Estimated by a model fitted to DFT

Within estimated r²SCAN+rVV10, Os(0001) on N-terminated TaN(10−12) (tungsten carbide type) (remark: this method has passed no lab check, and failed one on pairs that react) is found to have an ideal work of separation of 3.13 J/m2.
ZrOS(100) (P213) deposited on SiGe(110) (F-43m) was studied in estimated r²SCAN+rVV10, where its ideal work of separation equals 1.67 J/m2.
Within estimated r²SCAN+rVV10, ZrB12(100) (Fm-3m) deposited on Bi3Se4(0001) (R-3m) is found to have an ideal work of separation of 1.27 J/m2.
Within estimated r²SCAN+rVV10, Na3Sb(10-10) (P63/mmc) deposited on TiO2(101) (P42/mnm) is found to have an ideal work of separation of 0.82 J/m2.
RbCaF3(100) (Pm-3m) deposited on SrO2(001) (I4/mmm) was studied in estimated r²SCAN+rVV10, where its ideal work of separation equals 0.45 J/m2.
LaZn(110) (Pm-3m) deposited on TmTl(111) (Pm-3m) was studied in estimated r²SCAN+rVV10, where its ideal work of separation equals 1.86 J/m2.
Within estimated r²SCAN+rVV10, Co2FeGa(100) (Fm-3m) deposited on Ge(100) (Fd-3m) (remark: this method failed a lab check: work of separation) is found to have an ideal work of separation of 3.61 J/m2.
ZrW2(111) (Fd-3m) deposited on Co2MnSi(111) (Fm-3m) was studied in estimated r²SCAN+rVV10, where its ideal work of separation equals 5.15 J/m2.
FeAl3Si2(001) (Pbcn) deposited on V3B4(001) (Immm) was studied in estimated r²SCAN+rVV10, where its ideal work of separation equals 4.54 J/m2.
Within estimated r²SCAN+rVV10, ZrRu(100) (Pm-3m) deposited on Ta3Al2C(100) (P4132) is found to have an ideal work of separation of 5.74 J/m2.
Within estimated r²SCAN+rVV10, C(0001) (P63/mmc) deposited on TiRu(110) (Pm-3m) is found to have an ideal work of separation of 1.26 J/m2.
ScAs(100) (Fm-3m) deposited on TiAl3(001) (I4/mmm) was studied in estimated r²SCAN+rVV10, where its ideal work of separation equals 2.51 J/m2.
BaCu2Se2(100) (Pnma) deposited on BaZrN2(001) (P4/nmm) was studied in estimated r²SCAN+rVV10, where its ideal work of separation equals 1.63 J/m2.
CsAgO(110) (I4/m) deposited on Sr3Sn2O7(100) (Cmcm) was studied in estimated r²SCAN+rVV10, where its ideal work of separation equals 0.44 J/m2.
Within estimated r²SCAN+rVV10, Tl(0001) on wolframite-structured MgWO4(010) (remark: this method failed a lab check: a work of adhesion's change between two substrates) is found to have an ideal work of separation of 0.42 J/m2.
Within estimated r²SCAN+rVV10, Nb2Se3(10-1) (P21/m) deposited on TaON(100) (P21/c) (remark: this method failed a lab check: work of separation) is found to have an ideal work of separation of 0.54 J/m2.